These calculated values have been blurred a little, so none is exact

According to approximate HSE06, Ga on Si's site next to In on Si's site in diamond cubic Si (Fd-3m) has a pairing energy for Ga_Si^- + In_Si^0 → (Ga_Si–In_Si)^- (energy cost of separating the pair) of 0.6 eV. At the approximate HSE06 level, S on N's site next to a vacancy of N in wurtzite GaN (P63mc) (remark: S_N–v_N(+4) may not be converged; at or just beyond a band edge in HSE06) shows a charge-state transition level (2+/4+) under the CBM of 3.09 eV. At the approximate HSE06 level, Mg on Hf's site next to Y on Hf's site in HfZrO4 (Pc) (an ordered alloy) (remark: Mg_Hf–Y_Hf(-3) can rearrange into a lower defect; Mg_Hf–Y_Hf can rearrange into a lower defect) shows a pairing energy for Fermi energy at the conduction band edge (energy cost of separating the pair) of -0.51 eV. At the approximate HSE06 level, a Ti-on-Zr substitution complexed with a N-on-O substitution in monoclinic ZrO2 (P21/c) (remark: N_O–Ti_Zr(+5) may not be converged) shows a pairing energy for N_O^5+ + Ti_Zr^0 → (N_O–Ti_Zr)^5+ (energy cost of separating the pair) of 0.77 eV. At the approximate r²SCAN level, Zn-vacancy-assisted migration of Zn-site Ni in zinc telluride ZnTe (2- charge state, unpaired electrons: 2) shows a ΔEm for 3D migration of 0.73 eV. According to approximate HSE06, an O vacancy complexed with a Sc-on-Hf substitution in baddeleyite-type HfO2 has a pairing energy for Sc_Hf^- + V_O^0 → (Sc_Hf–V_O)^- (energy cost of separating the pair) of -0.14 eV. At the approximate HSE06 level, Fe on Ga's site next to Li on Ga's site in β-Ga2O3 (C2/m) shows a pairing energy for Fe_Ga^0 + Li_Ga^+ → (Fe_Ga–Li_Ga)^+ (energy cost of separating the pair) of 0.3 eV. At the approximate HSE06 level, a N-on-C substitution complexed with a N-on-C substitution in 4H-SiC (P63mc) (remark: N_C–N_C(+1) may not be converged) shows a charge-state transition level (+/2+) referenced to the VBM of 3.11 eV. According to approximate HSE06, an In-on-Sn substitution complexed with an In-on-Sn substitution in romarchite (SnO) has a pairing energy for In_Sn^- + In_Sn^- + h⁺ → (In_Sn–In_Sn)^- (energy cost of separating the pair) of 0.16 eV. According to approximate HSE06, interstitial He (He_i) diffusion in zircon-type ZrSiO4 (I41/amd) (neutral charge state) has a migration energy along [0 0 1] of 0.38 eV. According to approximate HSE06, a Nb-on-Mo substitution complexed with a F-on-S substitution in 2H-MoS2 (P63/mmc) has a pairing energy for neutral pair from neutral constituents (energy cost of separating the pair) of 1.24 eV. At the approximate r²SCAN level, interstitial As (As_i) diffusion in magnesium oxide MgO (3+ charge state) shows a ΔEm for 3D migration of 1.91 eV.